compound, space group, functional, energy distance from the lowest conduction band to the next [eV]
Pa(SeO4)2F, P-1, ML-r2SCAN meta-GGA, 0.04
RbSrAs, P4/nmm, ML-r2SCAN meta-GGA, 0.78